A fitted model's guesses (not calculations)

Calculations on amorphous Si-Sc-Mg-O-N (cation ratio Si:Sc:Mg = 66:19:15, N/(N+O) = 0.09) with ML-HSE06 hybrid DFT (remark: a learned potential made the glass) yield an estimated band gap including tail states of 4.86 eV. Calculations on non-crystalline Sn₄₇Ga₁₅As₇Se₃₁ with ML-r²SCAN+D3 (remark: a learned potential made the glass) yield an estimated bandgap energy with band tails omitted of 1.26 eV. Calculations on non-crystalline Ga₁₅As₂₈Se₅₇ with ML-HSE06 hybrid DFT (remark: a learned potential made the glass) yield an estimated bandgap energy with band tails omitted of 2.10 eV. With ML-r2SCAN meta-GGA, we obtain for non-crystalline 49.2Ta₂O₅·43.8SiO₂·7Y₂O₃ (remark: a learned potential made the glass) an estimated band gap including tail states of 3.79 eV. Calculations on amorphous Si-Ta-O-N (cation ratio Si:Ta = 89:11, N/(N+O) = 0.06) with ML-r2SCAN meta-GGA (remark: a learned potential made the glass) yield an estimated band gap including tail states of 3.33 eV. Calculations on non-crystalline Ga₉Ge₄Te₈₇ with ML-HSE06 hybrid DFT (remark: a learned potential made the glass) yield an estimated bandgap energy with band tails omitted of 1.18 eV. Calculations on non-crystalline Mg₀.₈₅Al₀.₁₅O₀.₅₈₃N₀.₃₂₈ with ML-HSE06 hybrid DFT (remark: a learned potential made the glass) yield an estimated band gap including tail states of 2.93 eV. Calculations on non-crystalline 24.2La₂O₃·34.9TiO₂·30.9SiO₂·10.1Ta₂O₅ with ML-r2SCAN meta-GGA (remark: a learned potential made the glass) yield an estimated band gap including tail states of 3.54 eV. With ML-r²SCAN+D3, we obtain for amorphous As48Sb9S24Se19 (remark: a learned potential made the glass) an estimated bandgap energy with band tails omitted of 1.62 eV. Calculations on non-crystalline 80SiO₂·12MgO·8TiO₂ with ML-r2SCAN meta-GGA (remark: a learned potential made the glass) yield an estimated band gap including tail states of 3.24 eV. With ML-HSE06 hybrid DFT, we obtain for non-crystalline Si₀.₅₆Al₀.₄₄O₁.₃₁₇N₀.₃₀₉ (remark: a learned potential made the glass) an estimated band gap including tail states of 4.72 eV. With ML-HSE06 hybrid DFT, we obtain for non-crystalline Ge₆Si₁₀Se₈₄ (remark: a learned potential made the glass) an estimated bandgap energy with band tails omitted of 2.41 eV. With ML-HSE06 hybrid DFT, we obtain for non-crystalline Ga₁₆Ge₁₃S₇₁ (remark: a learned potential made the glass) an estimated bandgap energy with band tails omitted of 2.62 eV. Calculations on non-crystalline 29.7Al₂O₃·55.1SiO₂·15.2Ta₂O₅ with ML-r2SCAN meta-GGA (remark: a learned potential made the glass) yield an estimated band gap including tail states of 3.81 eV. Calculations on non-crystalline 66.7SiO₂·18Y₂O₃·15.3Al₂O₃ with ML-HSE06 hybrid DFT (remark: a learned potential made the glass) yield an estimated band gap including tail states of 5.74 eV. With ML-HSE06 hybrid DFT, we obtain for non-crystalline As₄₅Sb₁₁S₄₄ (remark: a learned potential made the glass) an estimated bandgap energy with band tails omitted of 2.18 eV. Calculations on amorphous As46Te54 with ML-r²SCAN+D3 (remark: a learned potential made the glass) yield an estimated bandgap energy with band tails omitted of 0.99 eV. With ML-r²SCAN+D3, we obtain for non-crystalline As₂₁Te₇Se₇₂ (remark: a learned potential made the glass) an estimated bandgap energy with band tails omitted of 1.50 eV. Calculations on non-crystalline Ge₁₂Si₁₀S₇₈ with ML-r²SCAN+D3 (remark: a learned potential made the glass) yield an estimated bandgap energy with band tails omitted of 2.53 eV. With ML-HSE06 hybrid DFT, we obtain for amorphous O44Se56 (remark: a learned potential made the glass) an estimated bandgap energy with band tails omitted of 2.77 eV. Calculations on non-crystalline 50.4Al₂O₃·34.6ZnO·15SiO₂ with ML-HSE06 hybrid DFT (remark: a learned potential made the glass) yield an estimated band gap including tail states of 4.79 eV. With ML-HSE06 hybrid DFT, we obtain for non-crystalline Ge₄₆Sb₁₂S₄₂ (remark: a learned potential made the glass) an estimated bandgap energy with band tails omitted of 1.70 eV. Calculations on non-crystalline Si₂₅As₃₂Se₄₃ with ML-r²SCAN+D3 (remark: a learned potential made the glass) yield an estimated bandgap energy with band tails omitted of 1.89 eV. Calculations on amorphous Si-Al-Y-O-N (cation ratio Si:Al:Y = 48:32:20, N/(N+O) = 0.06) with ML-HSE06 hybrid DFT (remark: a learned potential made the glass) yield an estimated band gap including tail states of 5.10 eV.